Compound; Space group; Method; Remark; Result
YSc6Al4Co19; Cmmm; ML-r²SCAN; -; ħω_p 2.37 eV
amorphous Ge15.1B11.3Zr8.8O64.8; -; ML-r2SCAN+rVV10; a learned potential made the glass; modulus of elasticity in tension 61 GPa
AlN(10-10)–Zr3Ir interface; -; ML-r²SCAN; -; interfacial energy 1.25 J m-2
K(110) on ZnF2(110) (rutile structure); -; ML-r2SCAN+rVV10; this method failed a lab check; reversible work per unit area to separate the interface into two free surfaces 0.97 J m-2